Cs₂Rb₃OsO₆ (C2/m, monoclinic) by ML-DFT (r2SCAN) -> average electron effective mass 3.2 m_0